Surrogate-model predictions

According to surrogate HSE06, a complex of Ga on the N sublattice and Te at a site normally held by N at nearest-neighbour separation in wurtzite GaN (remark: shallow levels aren't counted) has a thermodynamic +5/+3 level above the valence band of 0.27 eV.
According to ML-estimated HSE06, C on Al's site next to Si on O's site in θ-Al2O3 (remark: shallow levels aren't counted) has a thermodynamic +1/0 level above the valence band of 3.34 eV.
According to estimated HSE06, interstitial sodium beside a fluorine atom occupying an oxygen site in monoclinic HfO2 (remark: shallow levels aren't counted) has a transition level above valence band (0/-1) of 5.6 eV.
According to surrogate HSE06, a single Sn atom replacing Si with Mg on the Si sublattice as its nearest neighbour in 4H-SiC (space group P63mc) (remark: shallow levels aren't counted) has an energy of the +1/0 transition above the valence band top of 0.27 eV.
At the ML-estimated HSE06 level, B substituting for W next to I in place of one Se atom in 2H-WSe2 (space group P63/mmc) (remark: shallow levels aren't counted) shows a thermodynamic charge transition level (-1/-2) from the valence band of 0.77 eV.